Values estimated by a neural network

ML-r2SCAN+rVV10 with HSE06 band edges predicts that t-HfO2(001) with a SnO2(110) overlayer has a valence offset (film less substrate) of 0.25 eV.

ML-r²SCAN predicts that Sm5Pt2Bi in I4/mcm, #140 (remark: 4f levels left out) has a predicted band gap of 0.00 eV.

ML-r²SCAN gives Mo4Pd15W2 in C2/m a plasma frequency of 3.22 eV.

ML-r²SCAN gives a (11-21)-oriented surface of Cd3Al7B12 in P3m1, #156 a surface energy of 1.28 J/m².

ML-r2SCAN+rVV10 gives a rhombohedral LaAlO3(11-20)/Ca2Sn(100) junction (remark: this method failed a lab check) a work of separation of 1.07 J/m².

ML-HSE predicts that SnCl4·8H2O in C2/c, #15 has a predicted band gap of 5.04 eV.

ML-r2SCAN+rVV10 predicts that Ba(110) on NiGe(111) (MnP structure) (remark: this method failed a lab check) has a work of separation of 2.02 J/m².

ML-r2SCAN+rVV10 gives Sc10Zn2Cu3S20 in Fd-3m a shear modulus of 28.2 GPa.

ML-DD-r2SCANH with spin-orbit coupling gives CaHf(BO3)2 in P21, #4 a predicted band gap of 8.73 eV.

ML-HSE gives K3NaTl2Br6 in C2/m, #12 a predicted band gap of 4.35 eV.

ML-HSE06 with spin–orbit coupling predicts that the In0.1875Al0.6875Ga0.125N–InAlN (18.75% In) heterointerface, coherently strained to (0001)-oriented GaN (remark: this method failed a lab check) has an electron barrier from the first layer into the second of 0.10 eV.

ML-r²SCAN predicts that the (0001) surface of Hf2Zr5N8 in R-3m has a surface energy of 0.29 J/m².

ML-HSE gives an O vacancy defect (Vac_O) in Sb2OSe2 in C2/m, #12 (remark: further charges may be stable) a transition level above valence band (+1/0) of 0.96 eV.

ML-r2SCAN+rVV10 with HSE06 band edges gives AgGaTe2(101) with a NaBr(100) overlayer a valence offset (film less substrate) of -2.17 eV.

ML-r²SCAN gives HfAgGa in P-6m2, #187 a phonon-limited resistivity at 300 K of 35.3 μΩ cm.

ML-r2SCAN+rVV10 predicts that NH4ZrH2NS2 in Pca21, #29 has a formation energy of -0.80 eV per atom.